Estimates, from a fitted model

For each compound: ML-estimated elastic constant C12 [GPa]; ML-estimated bulk modulus [GPa]
MoTaV | 170, 232
MgCu3Mo3WO13 | 79, 103
Sr(HO)2 | 29, 31.8
CoYb2O4 | 80, 145
MnSnS2 | 31, 42.4
Ca0.4Yb0.6Si2 | 41, 75
H3As | 4.2, 5.8
GeBiCl7 | 7.2, 11.8
Fe0.7Sr0.06Pb0.14Ca0.1O2H2 | 40, 57
Sr3HgW2O10 | 80, 104
Zr3Ni | 78, 105
Nb0.9Ta0.1 | 130, 172
Cs2LiHgBr5 | 9, 12.8
Rb3YOF4 | 23, 34.5
CrCoPd | 130, 171
Cs8La3Ag4Br21 | 14, 18.6
Zr0.25Ti0.75B1.97 [P6/mmm] | 56, 242
aluminum difluoride (AlF2) | 32, 33.3
Rb2KBiBr6 | 10, 13.5
YPb2Br3Cl4 | 17, 25.5
Al0.8Co6.32Mo0.0176W0.8624 [Pm-3m] | 170, 207
Zn2Fe3Pd3 | 120, 147
Nb0.1V0.9 | 130, 166